# Neural-network predictions for real and hypothetical materials (not calculations)

crystal	space group	functional	total (electronic + ionic) dielectric constant
RaMn<sub>2</sub>P<sub>2</sub>	No. 139	ML-PBEsol+U	21.3
rubidium aluminate	No. 166	ML-r2SCANh	10.8